Machine-learning estimates for known or invented materials (not calculations).

CaBi2O6 [Fddd], (010) surface, from the bulk band edges by ML-r2SCAN => electron affinity (EA) 6.44 eV
Pb3SI3F [P21/m], (10-1) surface, from the bulk band edges by ML-HSE06 => electron affinity (EA) 3.73 eV
Na3TeSe3Cl [No. 160], (11-20) face, from the bulk band edges by ML-r2SCAN => electron affinity (EA) 3.34 eV
Sr2Mg2Sb2O [No. 194], (11-20) face, from the bulk band edges by ML-r2SCAN => electron affinity (EA) 2.40 eV
HgBe3Se4 [No. 121], (1 1 0) face, from the bulk band edges by ML-r2SCAN+rVV10 => electron affinity (EA) 3.59 eV
GdPaZr6O16 [No. 1], (0 0 1) face, from the bulk band edges by ML-r2SCAN => electron affinity (EA) 3.26 eV
Ti2CN4 [Pnma], (011) surface, from the bulk band edges by ML-HSE06 => electron affinity (EA) 4.33 eV
LaSCN [No. 160], (11-20) face, from the bulk band edges by ML-r2SCAN => electron affinity (EA) 2.28 eV